We used a machine-learned model to estimate what the named method would give for every value below; these are not calculations or measurements. Some random noise has been added.

Surrogate r2SCAN predicts the relaxed work of separation (cost per unit area of detaching the film, with the impurity on the more favourable face) for the interface between Au(001) and MoB2(10-14) containing N at a coverage of 0.22 ML (remark: not checked against measurements) to be 1.66 J/m^2.
System: NiAl(110) bonded to MoC(10-10) with Cl at 10.9 atoms per nm² in between (remark: not checked against measurements); functional: surrogate r2SCAN; work of adhesion (energy per area to part the interface into relaxed surfaces, leaving the impurity where the energy is lower): 0.1 J/m^2.
What does surrogate r2SCAN give for the relaxed work of separation (cost per unit area of detaching the film, with the impurity on the more favourable face) of baddeleyite-type ZrO2(111) coated with Pd(111), with a sheet density of 1.1e15 C atoms per cm² at the boundary (remark: not checked against measurements)? 0.6 J/m^2.
System: W(110) on B-terminated Mo2B(001) with F at 2/3 monolayer coverage trapped beneath the film (remark: not checked against measurements); functional: surrogate r2SCAN; work of separation: 0.02 J/m^2.
The work of separation (relaxed separated slabs minus the joined interface, per unit area, with the impurity on its preferred side) that surrogate r2SCAN assigns to the Cr(110)/NaF(001) junction incorporating 3.2 atoms/nm² of C (remark: not checked against measurements) is about 0.04 J/m^2.
We consider an overlayer of Ag(111) on IrO2(100) with a sheet density of 1.1e15 N atoms per cm² at the buried interface (remark: this method has passed no lab check, and failed one on pairs that react), for which the surrogate r2SCAN+rVV10 relaxed work of adhesion is 0.4 J/m^2.
For the impurity-modified work of separation of the Au(111)/Re-terminated ReB2(0001) stack with S impurities at 9.8e14 cm⁻² between the layers (remark: not checked against measurements), surrogate r2SCAN yields 0.1 J/m^2.
The work of separation after relaxation obtained with surrogate r2SCAN+rVV10 for the Bi(0001)/La2O3(0001) junction incorporating O impurities at 3.3e14 cm⁻² (remark: this method failed a lab check: a work of adhesion's change between two substrates) is about 0.5 J/m^2.
Modelling a film of Pt(111) on RuO2(100) with 1.0e15 atoms/cm² of F at the interface (remark: this method has passed no lab check, and failed one on pairs that react) with surrogate r2SCAN+rVV10, one finds that the relaxed work of separation (impurity left on the energetically preferred surface) is 1.9 J/m^2.
